Output of a DFT surrogate for known or invented materials (not first-principles results):

With ML-r2SCAN meta-GGA, we obtain for the (010) surface of BaTiO3 in Cmcm (from the bulk band edges) an electron affinity (EA) of 1.0 eV.
With ML-r2SCAN meta-GGA, we obtain for orthorhombic Pt₃SiBi in Pmn2₁ a −ε_1/ε_2 at 633 nm of 0.1.
With ML-r2SCAN meta-GGA, we obtain for hexagonal Sc₂Cs₃F₉ in P6₃/mmc a volume per atom of 19 Å^3/atom.
With ML-r2SCAN meta-GGA, we obtain for hexagonal Pd₃Zr in P6₃/mmc a vibrational free energy at 600 K of -168 meV/atom.
With ML-DD-RSH-CAM, we obtain for Gd on Ra's site in Ra2GdAmO6 in Fm-3m (remark: further charges may be stable) a (0/-1) acceptor level below the conduction band of 0.4 eV.
Calculations on monoclinic Bi₂Y₆Sb₃Te in C2/m with ML-r2SCAN+rVV10 yield a figure of merit ρλ along the optimal transport axis of 37 ×10⁻¹⁶ Ω m².
With ML-r2SCAN meta-GGA, we obtain for orthorhombic Co₅MnNi₆ in Immm a C_abs/V of a small sphere in water (400–700 nm) of 13 μm²/μm³.
With ML-r2SCAN meta-GGA, we obtain for PbBeSiO4 in Cm a highest LO phonon frequency at Γ of 1088 cm⁻¹.